Surrogate-model predictions for known or invented materials

Formula, Theory, Remark, Work of separation [J/m²]
hexagonal Hf(101̄0)/monoclinic Ga₄GeO₈(001), ML-r2SCAN+rVV10, this method failed a lab check, 3.80